Machine-learning estimates, not calculations

ZnO (zinc monoxide), N–P complex (N_i–P_O) / estimated HSE / binding energy (positive if they attract) (P_O(0) + N_i(+1) → P_O–N_i(+1)): 1.73 eV
GaN (gallium mononitride), Be–F complex (Be_i–F_N) / estimated HSE / binding energy (positive if they attract) (between neutral defects): 1.22 eV
3C-SiC (space group F-43m), Cl on C's site next to interstitial H / estimated HSE / binding energy (positive if they attract) (Cl_C(+2) + H_i(-1) → Cl_C–H_i(+1)): 1.91 eV
molybdenite (moly disulfide) (space group P6_3/mmc), K–Al complex (K_i–Al_Mo) / surrogate HSE / binding energy (positive if they attract) (Al_Mo(-1) + K_i(+1) → Al_Mo–K_i(0)): 0.64 eV
monoclinic hafnium(IV) oxide (space group P2_1/c), N–Ni complex (N_i–Ni_Hf) / surrogate HSE / binding energy (positive if they attract) (Ni_Hf(0) + N_i(+3) → Ni_Hf–N_i(+3)): 1.6 eV
Si (elemental silicon), N–F complex (N_i–F_i) / ML-estimated HSE / binding energy (positive if they attract) (F_i(+1) + N_i(-1) → F_i–N_i(0)): 2.15 eV
wurtzite AlN (space group P63mc), interstitial C next to interstitial Fe / ML-predicted HSE / binding energy (positive if they attract) (C_i(+2) + Fe_i(+1) → C_i–Fe_i(+3)): -0.59 eV
alpha-aluminum(III) oxide, Mo–Mg complex (Mo_Al–Mg_Al) / ML-estimated HSE / binding energy (positive if they attract) (Mg_Al(-1) + Mo_Al(+2) → Mg_Al–Mo_Al(+1)): 0.96 eV